Estimates for ideal, clean interfaces

- ZrSiSe(001)/YGa2(0001): surrogate r2SCAN+rVV10 work of separation 2 J/m²
- SrTl(110)/Bi(01-12): surrogate r2SCAN+rVV10 work of separation 1.2 J/m²
- Sc5Ge3(0001)/Hf5Si3(0001): surrogate r2SCAN+rVV10 work of separation 3.9 J/m²
- TaMoN(001)/RbCaF3(110): surrogate r2SCAN+rVV10 (remark: this method failed a lab check: work of separation) work of separation 0.9 J/m²
- P63/mmc Ti2AlC(0001) on Fd-3m ZrW2(110): surrogate r2SCAN+rVV10 work of separation 4.4 J/m²
- MgSb2O6(001)/Na2PtO2(001): surrogate r2SCAN+rVV10 work of separation 1.6 J/m²
- P213 RhSi(111) on Fm-3m K2PdCl6(111): surrogate r2SCAN+rVV10 (remark: this method failed a lab check: work of separation) work of separation 1.5 J/m²
- Pm-3m ZrRu(100) on Pn-3m SiC2N4(100): surrogate r2SCAN+rVV10 (remark: this method failed a lab check: work of separation) work of separation 2.5 J/m²
- P6/mmm AlB2(10-11) on Pnma YAlO3(100): surrogate r2SCAN+rVV10 (remark: this method failed a lab check: work of separation) work of separation 1.4 J/m²
- Ti2C(111)/CaI2(0001): surrogate r2SCAN+rVV10 (remark: this method failed a lab check: work of separation) work of separation 0.4 J/m²
- Fm-3m Au(100) on Pm-3m FeNi3(110): surrogate r2SCAN+rVV10 work of separation 3.4 J/m²
- Pt(111) coating on Ta2C(01−11) (anti-CdI2 structure): surrogate r2SCAN+rVV10 (remark: this method has passed no lab check, and failed one on pairs that react) work of separation 4.7 J/m²
- YB12(111)/K(110): surrogate r2SCAN+rVV10 work of separation 1.4 J/m²
- Pt(111) coating on MgSiN2(100) (β-NaFeO2 structure): surrogate r2SCAN+rVV10 (remark: this method failed its lab check) work of separation 2.5 J/m²
- Fm-3m Pd(111) on R-3m RbHoS2(10-11): surrogate r2SCAN+rVV10 (remark: this method failed a lab check: work of separation) work of separation 1.2 J/m²
- Rh2S3(100)/ZnSe2(100): surrogate r2SCAN+rVV10 work of separation 1.1 J/m²
- Zr2InN(0001)/Sr2Ge(001): surrogate r2SCAN+rVV10 (remark: this method failed a lab check: work of separation) work of separation 1.7 J/m²
- Ti3AlN(110)/BaAg5(0001): surrogate r2SCAN+rVV10 work of separation 2.6 J/m²
- Pnnm CrB4(101) on Fdd2 Ag2O3(010): surrogate r2SCAN+rVV10 (remark: this method failed a lab check: work of separation) work of separation 6.2 J/m²
- RbHoS2(0001)/Ge2As2Te5(0001): surrogate r2SCAN+rVV10 work of separation 0.3 J/m²
- Fm-3m Al(110) on P63/mmc Co(10-10): surrogate r2SCAN+rVV10 work of separation 4.2 J/m²
- ZrSe3(001)/PbTe(100): surrogate r2SCAN+rVV10 work of separation 0.3 J/m²
- ScB12(110)/Cu6Sn5(001): surrogate r2SCAN+rVV10 work of separation 2.4 J/m²
- Ba3P14(010)/Y6WO12(01-12): surrogate r2SCAN+rVV10 work of separation 1.2 J/m²